Estimated by a model fitted to DFT

Formula, Symmetry, Case, Functional, Remark, Result
cassiterite (SnO₂), -, complex formed by Hf incorporated on the Sn sublattice and a Sn monovacancy, ML-hybrid DFT (HSE06), -, "binding energy of the complex ((Hf_{Sn}-V_{Sn})²⁺ from Hf_{Sn}⁺ + V_{Sn}⁰ + h⁺, energy cost of separating the pair) 1.83 eV"
sinoite (Si₂N₂O), -, complex formed by a N monovacancy and a Cl interstitial, surrogate hybrid DFT (HSE06), -, "binding energy of the complex ((V_{N}-Clᵢ)⁻ from V_{N}⁰ + Clᵢ⁻, energy cost of separating the pair) 2.21 eV"
m-HfO₂, -, complex formed by Mo incorporated on the Hf sublattice and Sc incorporated on the Hf sublattice, estimated hybrid DFT (HSE06), -, "binding energy of the complex (Fermi energy at the conduction band edge, energy cost of separating the pair) -0.42 eV"
InP, -, complex formed by N incorporated on the P sublattice and Ni incorporated on the In sublattice, ML-predicted hybrid DFT (HSE06), -, "binding energy of the complex (neutral pair from neutral constituents, energy cost of separating the pair) 0.02 eV"
ordered Hf₀.₅Zr₀.₅O₂, #7, "interstitial Cd (Cdᵢ) diffusion, ordered ferroelectric, q=0", estimated hybrid DFT (HSE06), -, migration barrier 1.46 eV
tetragonal GeO₂, -, complex formed by In incorporated on the Ge sublattice and Ta incorporated on the Ge sublattice, ML-predicted hybrid DFT (HSE06), -, "binding energy of the complex ((In_{Ge}-Ta_{Ge})⁰ from In_{Ge}⁻ + Ta_{Ge}⁺, energy cost of separating the pair) 0.52 eV"
Ga₂O₃, #12, "interstitial Ni (Niᵢ) diffusion, β-phase, q=0", surrogate DFT (r2SCAN), -, migration barrier 0.39 eV
4H-SiC, #186, complex formed by B incorporated on the C sublattice and Mg incorporated on the C sublattice, ML-predicted hybrid DFT (HSE06), -, "binding energy of the complex ((B_{C}-Mg_{C})⁻ from B_{C}⁻ + Mg_{C}⁰, energy cost of separating the pair) 0.73 eV"
GaN, -, complex formed by F incorporated on the N sublattice and Ta incorporated on the Ga sublattice, estimated hybrid DFT (HSE06), shallow levels aren't counted, (+/0) defect level above the top of the valence band 2.82 eV
low quartz (SiO₂), -, complex formed by an O monovacancy and a N interstitial, estimated hybrid DFT (HSE06), shallow levels aren't counted, (0/-) defect level above the top of the valence band 5.5 eV
cubic diamond (C), -, complex formed by substitutional Be and a F interstitial, ML-predicted hybrid DFT (HSE06), -, "binding energy of the complex ((Be_{C}-Fᵢ)²⁻ from Be_{C}⁻ + Fᵢ⁻, energy cost of separating the pair) 0.38 eV"
tetragonal SrTiO3, I4/mcm, Al on Sr's site next to Hf on Sr's site, ML-estimated hybrid DFT (HSE06), -, "binding energy of the complex ((Al_{Sr}-Hf_{Sr})³⁺ from Al_{Sr}⁺ + Hf_{Sr}²⁺, energy cost of separating the pair) 0.08 eV"